Estimates for ideal, clean interfaces

crystal, functional, remark, result
P-4m2 CdZnTe2(100) [zincblende (110)] on R-3c LaAlO3(10-14), estimated r2SCAN+rVV10, -, ideal work of separation (W_sep) 0.63 J m⁻²
Pnma Ca2SiO4(010) on Pbca HfO2(011), estimated r2SCAN+rVV10, -, ideal work of separation (W_sep) 2.38 J m⁻²
orthorhombic Ru4Si3(001) on orthorhombic FeP2(010), estimated r2SCAN+rVV10, this method failed a lab check: work of separation, ideal work of separation (W_sep) 3.32 J m⁻²
bct In(101) on tetragonal Co2B(101), estimated r2SCAN+rVV10, -, ideal work of separation (W_sep) 2.44 J m⁻²
cubic LaZn(111) on monoclinic ZrO2(110), estimated r2SCAN+rVV10, this method failed a lab check: work of separation, ideal work of separation (W_sep) 1.55 J m⁻²
orthorhombic IrGe(011) on hexagonal SrPd5(10-10), estimated r2SCAN+rVV10, -, ideal work of separation (W_sep) 2.95 J m⁻²
Ti(0001)/TaN-terminated Ta2N(11−21), estimated r2SCAN+rVV10, "this method has passed no lab check, and failed one on pairs that react", separation work 4.48 J m⁻²
hexagonal MgTe(10-10) on high-temperature BaSiO3(001), estimated r2SCAN+rVV10, -, ideal work of separation (W_sep) 0.63 J m⁻²
orthorhombic Pd2B(010) on tetragonal MgF2(100), estimated r2SCAN+rVV10, this method failed a lab check: work of separation, ideal work of separation (W_sep) 0.7 J m⁻²
C15 PrPt2(111) on rhombohedral Ga2O3(01-12), estimated r2SCAN+rVV10, this method failed a lab check: work of separation, ideal work of separation (W_sep) 2.6 J m⁻²
P63/mmc Ti2AlN(0001) on P6/mmm AlB2(0001), estimated r2SCAN+rVV10, -, ideal work of separation (W_sep) 7.07 J m⁻²
pyrochlore La2Sn2O7(100) on B1 CdO(100), estimated r2SCAN+rVV10, -, ideal work of separation (W_sep) 1.12 J m⁻²
cubic Y2Ti2O7(110) on cubic Rb2Te(110), estimated r2SCAN+rVV10, -, ideal work of separation (W_sep) 0.54 J m⁻²
α-Ti3SiC2(0001) on orthorhombic BaPd(010), estimated r2SCAN+rVV10, -, ideal work of separation (W_sep) 1.95 J m⁻²
Im-3m Cr(100) on C2/m TiO(20-1), estimated r2SCAN+rVV10, -, ideal work of separation (W_sep) 3.5 J m⁻²
tetragonal Cs2HgO2(101) on cubic C(111), estimated r2SCAN+rVV10, -, ideal work of separation (W_sep) 0.4 J m⁻²
Cu3Au-type HfIr3(100) on cubic LiCl(100), estimated r2SCAN+rVV10, this method failed a lab check: work of separation, ideal work of separation (W_sep) 0.7 J m⁻²
Cmce Bi2TeO6(110) on Cmc21 Bi2GeO5(110), estimated r2SCAN+rVV10, -, ideal work of separation (W_sep) 1.98 J m⁻²
Co(0001) on RuO2(110) (rutile structure), estimated r2SCAN+rVV10, "this method has passed no lab check, and failed one on pairs that react", separation work 2.8 J m⁻²
rhombohedral Ti5Al2C3(0001) on tetragonal Ca2ZnN2(001), estimated r2SCAN+rVV10, this method failed a lab check: work of separation, ideal work of separation (W_sep) 3.59 J m⁻²
cubic SrTl(111) on cubic Rb2Se(111), estimated r2SCAN+rVV10, this method failed a lab check: work of separation, ideal work of separation (W_sep) 0.68 J m⁻²
cubic YMg(100) on monoclinic CoGe(110), estimated r2SCAN+rVV10, -, ideal work of separation (W_sep) 3.19 J m⁻²
hexagonal close-packed Lu(10-11) on trigonal Ag2F(01-11), estimated r2SCAN+rVV10, -, ideal work of separation (W_sep) 4.36 J m⁻²
cubic AlAs(110) on orthorhombic LaScO3(001), estimated r2SCAN+rVV10, -, ideal work of separation (W_sep) 1.96 J m⁻²
Pmn21 Ag3PS4(010) on Fm-3m Cs2SnCl6(111), estimated r2SCAN+rVV10, -, ideal work of separation (W_sep) 0.27 J m⁻²
hexagonal Ti2GaC(0001) on monoclinic Ga4GeO8(001), estimated r2SCAN+rVV10, this method failed a lab check: work of separation, ideal work of separation (W_sep) 4.29 J m⁻²
I4/mmm Bi2O2Te(112) on P-3m1 MgI2(0001), estimated r2SCAN+rVV10, -, ideal work of separation (W_sep) 0.22 J m⁻²
orthorhombic WP2(010) on orthorhombic AuSn4(010), estimated r2SCAN+rVV10, -, ideal work of separation (W_sep) 0.86 J m⁻²
orthorhombic CaBr2(010) on orthorhombic GeSe(100), estimated r2SCAN+rVV10, -, ideal work of separation (W_sep) 0.18 J m⁻²
I4/mcm CuAl2(110) on I4/mmm Ca4P2O(101), estimated r2SCAN+rVV10, this method failed a lab check: work of separation, ideal work of separation (W_sep) 1.4 J m⁻²
CrB-type TaB(111) on cubic CuI(110), estimated r2SCAN+rVV10, this method failed a lab check: work of separation, ideal work of separation (W_sep) 1.49 J m⁻²
Fm-3m TbAs(100) on Im-3m W(100), estimated r2SCAN+rVV10, -, ideal work of separation (W_sep) 2.77 J m⁻²